Predictions of a model fitted to DFT for known or invented materials

ML-r²SCAN+SOC predicts that orthorhombic Mg5GeTi4O15 (Cmmm) has a valence spin splitting coefficient α of 0.000 eV Å.
ML-r²SCAN gives tetragonal Ba2Pd3InSn4 (P-4m2) an interband ε2 (0.75 eV) of 34.
ML-r²SCAN+U predicts that SnV6O11 (Cc) has an elastic constant (C66) of 82 GPa.
ML-r²SCAN+rVV10 gives monoclinic MnGeTe2 (Pm) (at T = 300 K) a lattice thermal conductivity (c) of 1.6 W/(m K).